Neural-network predictions for known or invented materials (not simulated directly):

formula, symmetry, system, functional, remark, result
AlIr4Sb12, No. 216, (110) surface, ML-r2SCAN meta-GGA, -, surface energy 0.9 J/m2
interface of Al0.5625Ga0.4375As0.9375Sb0.0625 with GaAs1−xSbx (x = 0.875) on GaAs(001), -, -, ML-HSE06+SOC, this method failed a lab check, hole barrier from the first layer into the second -1.2 eV